{"formula": "amorphous In50Cu34Si16 oxide", "xc": "ML-r²SCAN+rVV10", "remark": "a learned potential made the glass", "Young's modulus [GPa]": 92}
{"formula": "amorphous Al68Zr24Hf6Y2 oxynitride with 60% N", "xc": "ML-r²SCAN+rVV10", "remark": "a learned potential made the glass", "Young's modulus [GPa]": 174}
{"formula": "a-Si0.43Li0.29P0.28O1.705", "xc": "ML-r²SCAN+rVV10", "remark": "a learned potential made the glass", "Young's modulus [GPa]": 57}
{"formula": "a-Hf0.78Al0.09Ge0.07Zn0.06O1.895", "xc": "ML-r²SCAN+rVV10", "remark": "a learned potential made the glass", "Young's modulus [GPa]": 144}
{"formula": "amorphous Si4Se84W12", "xc": "ML-r²SCAN+rVV10", "remark": "a learned potential made the glass", "Young's modulus [GPa]": 14.9}
{"formula": "amorphous Al50Se43P5Si2 oxide", "xc": "ML-r²SCAN+rVV10", "remark": "a learned potential made the glass", "Young's modulus [GPa]": 65}
{"formula": "a-Sn0.09Ge0.18Si0.06Te0.67", "xc": "ML-r²SCAN+rVV10", "remark": "a learned potential made the glass", "Young's modulus [GPa]": 21.6}
{"formula": "a-Ge0.18Si0.54Te0.11S0.17", "xc": "ML-r²SCAN+rVV10", "remark": "a learned potential made the glass", "Young's modulus [GPa]": 64}